Machine-learning estimates, not calculations

estimated r2SCAN+rVV10 run on Cmcm AgCuS(100)/I4/mcm CsN3(100) junction finished: work of separation (WoS) = 0.4 J/m^2
estimated r2SCAN+rVV10 run on Pm-3m NbIr3(110)/Cmcm ScGe2(010) junction finished: work of separation (WoS) = 4.96 J/m^2
estimated r2SCAN+rVV10 run on Fm-3m SrSe(100)/F-43m BP(100) junction finished: work of separation (WoS) = 1.5 J/m^2
estimated r2SCAN+rVV10 run on Fm-3m Ag(111)/Fm-3m Cs2PbCl6(100) junction (remark: this method failed a lab check: work of separation) finished: work of separation (WoS) = 0.27 J/m^2
estimated r2SCAN+rVV10 run on R-3m RbHoSe2(10-11) on Pna21 MgGeN2(100) finished: work of separation (WoS) = 0.79 J/m^2
estimated r2SCAN+rVV10 run on F-43m AgI(110)/I4mm BaSrTi2O6(100) [perovskite (110)] junction finished: work of separation (WoS) = 0.57 J/m^2
estimated r2SCAN+rVV10 run on P63/mmc WB2(0001)/I4/mmm Ba4As2O(001) junction (remark: this method failed a lab check: work of separation) finished: work of separation (WoS) = 1.59 J/m^2
estimated r2SCAN+rVV10 run on Cmcm YSi(010)/Fd-3m Ca2Ta2O7(100) junction (remark: this method failed a lab check: work of separation) finished: work of separation (WoS) = 1.15 J/m^2